Predictions of a model fitted to DFT for possibly hypothetical materials:

crystal	space group	case	theory	E_vac − E_VBM [eV]
AgScV2Te4	P21/m	(001) surface	ML-r2SCAN meta-GGA	4.26